an ML model of a dielectric-dependent hybrid + spin-orbit coupling predicts that a BaZrxHf1−xO3 (x = 0.25)/SrSnO3 heterostructure on a (001) PbHfO3 substrate (remark: this method failed a lab check) has a valence band offset ΔEv (positive if lower in SrSnO3) of 0.18 eV.